Machine-learning estimates, not calculations

crystal, system, theory, result
4H-SiC, Cl on C's site next to Ta on C's site, ML-estimated HSE06, binding energy of the complex formed via Cl_C(0) + Ta_C(0) → Cl_C–Ta_C(0) 1.03 eV
bulk hexagonal BN, complex of a single La atom replacing B and substitutional Li on the B site at nearest-neighbour separation, ML-estimated HSE06, complex binding energy for total charge -1 2.02 eV
ZB GaAs, nearest-neighbor pair of Mo on the Ga site and an In atom occupying a Ga site, surrogate HSE06, "energy lowering upon pairing, In_Ga(0) + Mo_Ga(+2) → In_Ga–Mo_Ga(+2) -0.01 eV"
Si, "Al interstitial carrying total charge 0, diamond-cubic", ML-estimated HSE06, energy barrier for diffusion (excluding formation) 1.37 eV